A fitted model's guesses for real and hypothetical materials.

Compound; Symmetry; Theory; Remark; Result
tetragonal Cs4Ag2Te3; I4/mmm, #139; ML-r2SCAN+rVV10; -; hole mass 1.6 m_e
monoclinic Na4MgCu2SnS8; P2/m, #10; ML-r2SCAN; -; mean lattice thermal conductivity with one isotope of each element at 300 K by the Boltzmann equation in r2SCAN 2.1 W/(m K)
trigonal Ti2C; P-3m1, #164; ML-r2SCAN, quasi-harmonic to first order; -; mean linear thermal expansion at 300 K by r2SCAN 6 10⁻⁶/K
CaCN2; R-3m; ML-r2SCAN; -; static permittivity 8
TcSc on an amorphous SiO2 substrate; -; ML-r2SCAN; a learned potential made the glass; unrelaxed work of separation 2.9 J/m²
NaCaH2F; P4/mmm; ML-r2SCAN; -; energy of formation -1.5 eV/atom
Ta3N5(001) [Cmcm]/ZnIn2Se4(100) [I-4] heterojunction; -; ML-r2SCAN+rVV10 with HSE06 band edges; -; valence offset (film less substrate) 0.9 eV
interface of SiSn (9.375% Sn) with GaP, pseudomorphic on GaAs0.25P0.75(001); -; ML-HSE06 + SOC; this method failed a lab check; hole barrier from the first layer into the second 0.5 eV